{"formula": "CuLaSSe₂Sn", "sg": "Cmcm, no. 63", "case": "Li interstitial (Liᵢ), growth conditions giving the lowest defect formation energy", "xc": "ML-r2SCAN with HSE06 band edges", "remark": "further charges may be stable", "defect formation energy with EF halfway between the VBM and CBM [eV]": 0.9}
{"formula": "In₂O₄Th", "sg": "P4/mmm, no. 123", "case": "antisite In on the Th sublattice (In_Th), growth conditions giving the lowest defect formation energy", "xc": "ML-r2SCAN with HSE06 band edges", "remark": "further charges may be stable", "defect formation energy with EF halfway between the VBM and CBM [eV]": 1.4}
{"formula": "PtCuGa", "sg": "P3m1", "xc": "ML-r2SCAN", "plasma frequency ωp [eV]": 7.2}
{"formula": "NpOS", "sg": "P4/nmm", "xc": "ML-r2SCAN", "estimated band gap [eV]": 0.2}